Approximate values from a learned model (not first-principles results):

Q: What does ML-r²SCAN give for Tl2Pt3WO12 [R-3m]?
A: The predicted bandgap is 0.74 eV.

Q: What does ML-r²SCAN give for YPt4In4 [P63/mmc]?
A: The predicted bandgap is 0.00 eV.

Q: What does ML-r²SCAN give for ScRhAl [Pnma]?
A: The bulk modulus K is 130 GPa.

Q: What does ML-r²SCAN give for PtAu2Sn3 [R-3c]?
A: The predicted bandgap is 0.00 eV.

Task: estimate the ML-HSE06 result for the (011) surface of Sr2SnS3F2 [Pnma] (from the bulk band edges).
Answer: ionization potential (IP) 5.87 eV

Q: What does ML-r2SCAN+rVV10 with HSE06 band edges give for the interface between lithium (110) and polar orthorhombic hafnia-type zirconia (100)?
A: The n-type SBH is 0.81 eV.

Q: What does ML-r2SCAN+rVV10 with HSE06 band edges give for V_Te in RbTe2 [C2/m] (in the growth that favours it most) (remark: further charges may be stable)?
A: The formation energy (E_F = E_g/2) is 0.44 eV.

Q: What does ML-r²SCAN give for Sc8Ru2Al [Imm2]?
A: The plasma energy ħω_p is 1.64 eV.

Task: estimate the ML-HSE06 with spin-orbit coupling result for MgCd3Se4 [P-43m].
Answer: predicted bandgap 1.94 eV

Task: estimate the ML-r2SCAN+D3 result for a-As16Sb12Te45Se27 (remark: a learned potential made the glass).
Answer: ΔE_form 0.03 eV/atom

Task: estimate the ML-r2SCAN+rVV10 result for P-3m1 BaMg2As2(0001) on I-42m Ag2ZnSnS4(001) (remark: this method failed a lab check).
Answer: work of interfacial separation 0.97 J m⁻²

Q: What does ML-r²SCAN give for K4Sr3LiGe8 [P21/c]?
A: The bulk modulus K is 25.4 GPa.

Task: estimate the ML-r2SCAN+rVV10 with HSE06 band edges result for a R-3c neodymium aluminate (10-14)/P-3m1 calcium magnesium nitride (0001) stack (remark: 4f levels left out).
Answer: valence-band offset (NdAlO3 minus CaMg2N2) -3.35 eV

Task: estimate the ML-r2SCAN+rVV10 result for double-layer MoPS3 (remark: this method failed a lab check).
Answer: interlayer separation energy 0.296 J m⁻²

Q: What does ML-r2SCAN+rVV10 give for the interface between lead (111) and TiAl-ended Ti3AlN (111) (remark: this method failed a lab check)?
A: The work of separation (WoS) is 2.25 J m⁻².

Task: estimate the ML-PBEsol result for Hf4CFe3 [Im-3].
Answer: bulk resistivity at room temperature 51 μΩ-cm

Task: estimate the ML-r2SCAN+rVV10 result for a Fd-3m LuRh2 (100)/P-1 HZO (001) [baddeleyite (001)] junction (remark: this method failed a lab check).
Answer: work of interfacial separation 2.49 J m⁻²

Task: estimate the ML-r2SCAN with HSE06 band edges result for Sb_Ta in Ba5Ta4O15 [P-3m1] (in the growth that favours it most) (remark: further charges may be stable).
Answer: formation energy (E_F = E_g/2) -0.04 eV

Task: estimate the ML-r2SCAN+rVV10 result for amorphous 63HfO2–19.9Nb2O5–17.1Al2O3 (mol%) (remark: a learned potential made the glass).
Answer: Young's modulus 126 GPa

Q: What does ML-r²SCAN give for Fe74B16Co10 metallic glass (remark: a learned potential made the glass; the modulus is about 15% above a fully relaxed glass's)?
A: The Young's modulus is 168 GPa.

Q: What does ML-r2SCAN+rVV10 give for C3H12GaP [P21/m]?
A: The hole mass is 3.9 m0.

Task: estimate the ML-r2SCAN+rVV10 result for a Cmc21 disilicon dinitride oxide (110)/Fm-3m lithium sulfide (110) junction (remark: this method failed a lab check).
Answer: work of interfacial separation 1.49 J m⁻²

Q: What does ML-r²SCAN give for HfTl on amorphous Al2O3 with 7 O/nm² between them (remark: a learned potential made the glass; this method failed a lab check)?
A: The effective work function is 4.29 eV.

Q: What does ML-r2SCAN with hybrid band edges give for amorphous Sr0.6Si0.4O1.7 on GaN (remark: a learned potential made the glass; this method failed a lab check)?
A: The conduction-band offset (Sr0.6Si0.4O1.7 minus GaN) is 2.40 eV.